A machine-learned model estimated all of the following values to approximate the stated functional; they are not calculations or measurements. Some random noise has been added.

Next is Nb substituting for Ge and H substituting for Ge in adjacent positions in the Ge (Fd-3m) lattice, where surrogate HSE06 puts the pair stabilization energy (energy saved by combining two neutral defects into a neutral complex) at 2.52 eV.
Evaluating the binding energy for the first-neighbour pair formed by an extra Na atom between lattice sites and vanadium at a site normally held by Ge in SiGe, ordered as zinc blende (the real alloy is random) (remark: all defects neutral) with surrogate HSE06 gives about 0.4 eV.
The short answer is that the surrogate HSE06 interstitial-to-cluster binding energy for Li at an interstitial site bound to a cluster of three Be substituted next to a vacancy in Si (Fd-3m) (remark: all defects neutral) is about 1.70 eV.
Going by surrogate HSE06, the attachment energy (one extra neutral interstitial joining a neutral cluster, positive if bound) for Si (Fd-3m) containing an extra Zr atom between lattice sites attached to a vacant site bordered by four Al in substitutional positions should be 1.5 eV.
The surrogate HSE06 result for the neutral complex binding energy of interstitial Na in the first coordination shell of one Sc atom in an interstitial position in silicon is 0.9 eV.
System: W at an interstitial site bound to a single Sb3V defect in Ge (Fd-3m); functional: surrogate HSE06; incremental binding energy (separate cluster and interstitial minus the combined complex, all neutral): 2.2 eV.
For a defect pair in Ge with B occupying one Ge site next to an interstitial C atom (remark: all defects neutral), the defect-defect binding energy expected from surrogate HSE06 is 2.0 eV.
Modelling the nearest-neighbour configuration of one Al atom in an interstitial position and the Ta_i defect in SiGe (F-43m) with surrogate HSE06, one finds that the pairing energy (isolated neutral defects minus neutral pair, positive if bound) is 1.0 eV.
Question: For Ni on the Si sublattice immediately neighbouring the Fe interstitial in SiGe (F-43m), what is the pair dissociation energy (energy needed to split the neutral pair into isolated neutral defects) in surrogate HSE06? Answer: 1.69 eV.
Here the full dissociation energy (cost of separating the cluster into a vacancy and individual dopants, all neutral) for the vacancy-centred Al2Sn2V cluster in Si is given by surrogate HSE06 as 4.1 eV.
For the vacancy-dopant cluster Be3ZnV in germanium, the cluster binding energy (isolated neutral vacancy and dopants minus the neutral cluster) expected from surrogate HSE06 is 2.7 eV.
Method: surrogate HSE06; property: binding energy (drop in energy from two distant neutral defects to one neutral pair); structure: the nearest-neighbour pair of Mn on the Ge sublattice and the P_Ge substitutional defect in germanium; value: 1.6 eV.
We consider O substituting for Si and vanadium substituting for Ge on neighbouring sites in SiGe, ordered as zinc blende (the real alloy is random), for which the surrogate HSE06 neutral-pair binding energy is about 2.5 eV.
If you need the association energy (energy released on pairing, with all species neutral) for the first-neighbour pair formed by Ag on the Ge sublattice and the Al interstitial in germanium, surrogate HSE06 gives about 2.41 eV.
We consider Br occupying one Si site and C on the Si sublattice side by side in SiGe, ordered as zinc blende (the real alloy is random), for which the surrogate HSE06 pair binding energy (energy of the isolated neutral defects minus that of the neutral pair) is 0.73 eV.
Surrogate HSE06 puts the pair stabilization energy (energy saved by combining two neutral defects into a neutral complex) for the nearest-neighbour pair of Cd on a host lattice site and the Ag_Si substitutional defect in Si at 1.0 eV.
